Machine-learning estimates, not calculations

ML-estimated r2SCAN+rVV10 run on Cd(0001) on an YB2(10-10) substrate finished: work of separation = 1.94 J/m^2
ML-estimated r2SCAN+rVV10 run on Ta3N5(001) on a Sr2NBr(0001) substrate finished: work of separation = 0.45 J/m^2